Neural-network predictions for possibly hypothetical materials (not calculations).

When the gallium self-interstitial in Ca$_{6}$GaN$_{5}$ in P6$_{3}$/mcm (at the chemical potential limit most favorable to the defect) is calculated with ML-r²SCAN with HSE06 band edges (remark: further charges may be stable), the E$_{form}$ (E$_{F}$ at midgap) is 1.1 eV.
When amorphous W50Zr30As20 oxide is calculated with ML-r²SCAN+rVV10 (remark: a learned potential made the glass), the mass per unit volume is 5.2 g/cc.
We ran ML-HSE06 hybrid DFT on AsBr3Sr3 in Pm-3m and found that its high-frequency relative permittivity is 4.1.
We ran ML-r²SCAN+rVV10 on Ba$_{3}$SrHf$_{2}$Au$_{4}$ in C2/m and found that its estimated bandgap energy is 0.0 eV.
We ran ML-r²SCAN+rVV10 on LaIr$_{3}$ in P6$_{3}$/mmc and found that its modulus of elasticity in shear is 60 GPa.
We ran ML-r2SCAN meta-GGA on LiPb$_{2}$PtO$_{6}$ in P$\bar{4}$m2 and found that its modulus of elasticity in shear is 46 GPa.
We ran ML-HSE06 hybrid DFT on a niobium vacancy in NbO(PO$_{4}$) in P4/n (remark: further charges may be stable) and found that its (+1/0) CTL above the VBM is 1.5 eV.
We ran ML-r2SCAN meta-GGA on Tc$_{3}$Rh/ZrO$_{2}$, with 4.5 interfacial O atoms per nm² (remark: a learned potential made the glass; this method failed a lab check) and found that its metal gate effective work function is 4.7 eV.